Machine-learning estimates, not calculations

- monoclinic HfO2 (P21/c), Ba on Hf's site next to Cd on Hf's site: ML-predicted HSE06 hybrid DFT pair binding energy for (Ba_Hf-Cd_Hf)^2- from Ba_Hf^0 + Cd_Hf^2- (positive if bound) 1.33 eV
- wurtzite ZnO (P63mc), As on O's site next to Mg on Zn's site: ML-HSE06 hybrid DFT pair binding energy for (As_O-Mg_Zn)^3+ from As_O^3+ + Mg_Zn^0 (positive if bound) 0.16 eV
- theta-Al2O3 (C2/m, No. 12), tin–carbon defect pair (Sn_Al–C_O): surrogate HSE06 hybrid DFT (remark: shallow levels aren't counted) Ec − ε(1+/3+) 4.93 eV
- 4H-SiC (P63mc, No. 186), vacancy–germanium defect pair (V_C–Ge_C): estimated HSE06 hybrid DFT pair binding energy for (Ge_C-V_C)^2+ from Ge_C^0 + V_C^2+ (positive if bound) 0.98 eV